Estimates, from a fitted model

# ML-estimated enthalpy of formation [eV/atom]; ML-estimated Debye temperature [K]; ML-estimated thermal conductivity λ [W m⁻¹ K⁻¹]; ML-estimated atomic volume Ω [Å³/atom]
scandium dioxide | -3.31 685 11.3 10.66
V2Ni2Te3O13 | -1.57 377 1.97 12.59
zinc chromate | -1.72 435 3.52 12.48
CeSiSe | -1.45 278 2.18 23.9
Sr3Au | -0.41 134 8.1 41.0
TePbO4 | -1.23 274 2.03 14.20
Ga4CO4 | -1.72 450 8.9 13.92
TmPt4 | -0.74 249 21.2 16.99
SrCrSe4 | -0.98 201 1.23 25.8
ruthenium carbide | 0.11 587 73 9.85
neodymium monosilicate | -3.66 418 2.76 14.02
SbTeBr | -0.33 148 1.04 31.8
TaAg9P3ClO17 | -1.40 223 0.72 13.87
NaSi6Ni6 | -0.44 517 28.9 12.60
Li5Cd2 | -0.17 237 51 19.07
Li3As2P3 | -0.45 352 2.78 17.94
Nb2Re | -0.20 354 67 16.74
PdRuF6 | -1.74 252 3.28 13.39
InPb3 (I-42m, tetragonal) | -0.06 102 20.5 29.1
BrH4Gd(SeO4)2 | -1.42 267 1.39 13.57
H4S2GaO8N | -1.32 402 1.52 10.02
ZrAu | -0.59 267 36.9 19.63
Be2Sb (P63/mmc, hexagonal) | 0.11 379 31.1 15.19
HfAl0.47Zn2.53 | -0.35 319 28.5 16.31
WBr4O | -0.96 132 1.00 27.3
Co0.41V2.59O4 | -2.42 559 4.72 10.22
CrNi2Cl7 | -1.18 233 2.08 21.1
Sr3N2 | -0.70 292 2.41 22.8
Pb5WO8 | -1.49 174 0.96 18.00
LaPd2 | -0.85 218 22.3 19.66
VIn5Pt | -0.23 212 12.4 21.1
Cu0.06Ag0.94I | -0.32 105 0.253 33.2